Estimates only: a machine-learned model predicted what each named method would give, and no value below is a calculation or measurement. Some random noise has been added.

[ML-r2SCAN] The interfacial segregation energy for N occupying one Si site placed at the V3Pd (relaxed from COD 1523039)-on-Si(110) interface (remark: an idealized interface) is about -2.2 eV.
The sequential binding energy (energy with which the preformed neutral cluster holds one further neutral interstitial) obtained with ML-HSE06 for the Se4V cluster in α-Ge with interstitial F attached is 1.4 eV.
For the complex binding energy (neutral pair from neutral constituents, energy cost of separating the pair) for Cr on Sc's site next to interstitial Co in cubic Sc2O3 (Ia-3), the ML-HSE06 value is 2.28 eV.
The ML-HSE06 binding energy (positive if they attract) (between neutral defects) for the N-As pair (N_{O}–As_{O}) in C-type scandium oxide is 0.9 eV.
As for Cr on C's site next to La on C's site in C (Fd-3m), the binding energy (positive if they attract) (between neutral defects) with ML-HSE06 comes out at about 3.08 eV.
In the case of a nearest-neighbor N(Si)–Zn(Si) pair in diamond cubic silicon, the binding energy Eb for neutral pair from neutral constituents (positive = bound) from ML-HSE06 is about 2.1 eV.
The short answer is that the ML-r2SCAN segregation energy per dopant atom for an extra B atom between lattice sites where YS meets SiGe(001) (remark: an idealized interface) is -2.0 eV.
The ML-HSE06 number for the binding energy (positive if they attract) (between neutral defects) of the silicon-palladium pair (Si_O–Pdᵢ) in quartz-type germanium dioxide is 4.24 eV.
ML-HSE06 | an extra Li atom between lattice sites added to the dopant-decorated vacancy N3V in diamond-cubic germanium (Fd-3m) | sequential binding energy (energy with which the preformed neutral cluster holds one further neutral interstitial) | 2.2 eV
The ML-r2SCAN number for the interfacial dopant segregation energy of substitutional S on the Ge site at the buried interface of Ag (fcc)-covered Ge(110) (remark: an idealized interface) is -1.9 eV.
Within ML-HSE06, the binding energy (positive if they attract) (between neutral defects) for a Sn atom occupying a Zr lattice site next to interstitial vanadium in baddeleyite (O2Zr) comes to about 0.8 eV.
If you need the relaxed separation work (lower of the values for leaving the impurity on the film or on the substrate) for the Sr(111)/N-terminated Ta2N(-12-11) junction incorporating 2.9 atoms of Zr per square nanometre (remark: this method has passed no lab check, and failed one on pairs that react), ML-r2SCAN+rVV10 gives 1.59 J/m².
The binding energy (positive if they attract) (between neutral defects) that ML-HSE06 assigns to the Bi_O–Bi_O center in HZO (HfZrO4) (No. 7, long-range-ordered alloy) is about 1.29 eV.
[ML-HSE06] The binding energy (energy cost of separating the pair) for neutral defects for the aluminum interstitial neighboring silicon-site sodium in zinc-blende Si0.5Ge0.5 (#216, ordered alloy) is about 4.62 eV.
For Au on Y's site next to interstitial Au in cubic Y2O3 (Ia-3), the ML-HSE06 binding energy (positive if they attract) (between neutral defects) is about 3.67 eV.
ML-HSE06 predicts the E_bind for neutral pair from neutral constituents (positive = bound) for the Te_As-Ruᵢ complex in cubic GaAs to be 0.21 eV.
Our ML-HSE06 estimate of the pairing energy (neutral pair from neutral constituents, positive if bound) for a Sb_Zn-Y_Zn pair in B4 zinc oxide is about 0.8 eV.
[ML-r2SCAN] The relaxed separation work (lower of the values for leaving the impurity on the film or on the substrate) for Cd(0001) bonded to tetragonal zirconia-structured HfO2(001) with 6.7 atoms of B per square nanometre in between (remark: not checked against measurements) is 0.12 J/m².
